Estimates, from a fitted model

# ML-estimated electrical resistivity [μΩ·cm]
NiGe₆As: 49.3
Bi₃V: 160
VFeSi: 159
Ta10Al6N [P-31m]: 77
TaB₂Rh: 88
Ir₀.₉₃₁₂Rh₀.₀₃₈₈Te₂: 137
PbPt₂Y: 45.0
Ho3Ni19Si10: 86
SrPtC: 99
RbTi9Ag2Se5: 241
MgGe₄Rh₆: 65
YbNiGa3: 37.8
ZrHoSi: 97
LiBa₂: 64
CdMn: 34.0
Rh₂Sn₂PrC: 101
Cr3B2: 38.8
C0.05Cr0.95: 41.1
Mn₃AgSr: 102
W2Al2C: 75
Ni₃Tm₂Si₅: 44.4
MoSn₆V₆: 185
CeSn₈GeIr₄ [P4/mmm]: 159
LuMnC2 [P4/nmm]: 166
Ca2Ti7: 68
LaP2Pt2: 63
Ti0.9Er0.1: 80
LaNSn: 100
Nb₄.₅₃₁₅Ta₀.₂₃₈₅Te₄: 239
AsErRh: 154